Formula & Symmetry & Theory & Static dielectric constant κ \\
\hline
K8Ge2Mo3Se14 & P-1 & ML-r²SCAN and r²SCAN+rVV10 & 8.2 \\